Machine-learning estimates, not calculations

orthorhombic Al4CO4(010)/monoclinic SrAl4O7(100) by estimated r2SCAN+rVV10 => work of interfacial separation 0.98 J m⁻²
hexagonal TaB2(10-12)/cubic TiC(100) by estimated r2SCAN+rVV10 => work of interfacial separation 3.86 J m⁻²
P42/nmc HfO2(001) on P4/mmm K2PdCl4(001) by estimated r2SCAN+rVV10 => work of interfacial separation 0.24 J m⁻²
orthorhombic BaZnF4(010)/orthorhombic Sr3GeO(100) by estimated r2SCAN+rVV10 => work of interfacial separation 0.8 J m⁻²
orthorhombic IrGe(011)/CrB-type TaB(010) by estimated r2SCAN+rVV10 => work of interfacial separation 4.21 J m⁻²
cubic TiN(100)/cubic ScS(100) by estimated r2SCAN+rVV10 => work of interfacial separation 0.79 J m⁻²
R-3m Sb(0001) on F-43m ZnTe(110) by estimated r2SCAN+rVV10 (remark: this method failed a lab check: work of separation) => work of interfacial separation 0.2 J m⁻²
P6/mmm MgB2(10-11) on P63mc CdSe(0001)A by estimated r2SCAN+rVV10 (remark: this method failed a lab check: work of separation) => work of interfacial separation 0.95 J m⁻²
P42/mnm MoO2(001) on Pm-3m LaPb3(100) by estimated r2SCAN+rVV10 => work of interfacial separation 1.89 J m⁻²
hexagonal Sc5Si3(0001)/hexagonal TiB2(0001) by estimated r2SCAN+rVV10 => work of interfacial separation 4.04 J m⁻²
orthorhombic PdGe(101)/B20 PdGa(100) by estimated r2SCAN+rVV10 => work of interfacial separation 2.14 J m⁻²
orthorhombic YGe(001)/fcc Al(111) by estimated r2SCAN+rVV10 => work of interfacial separation 1.66 J m⁻²